Values estimated by a neural network for materials that may not exist (not simulated directly)

ML-r²SCAN on a learned potential's paths run on Mg₃SnO (space group #221), Oᵢ diffusion, ion charge: -2, path: the easiest finished: migration barrier = 0.81 eV
ML-HSE06 on a learned potential's paths run on Gd3B5O12 (space group Ia-3d), Gd migration by the vacancy mechanism, charge: 3, path: the easiest finished: migration barrier = 3.28 eV
ML-HSE06 on a learned potential's paths run on GeS (space group Pnma), S migration by the vacancy mechanism, charge: -2, path: the easiest finished: migration barrier = 0.71 eV
ML-HSE06 on a learned potential's paths run on BiAs3Se6 (space group R-3m), Se migration by the interstitial mechanism, path: the easiest finished: migration barrier = 0.40 eV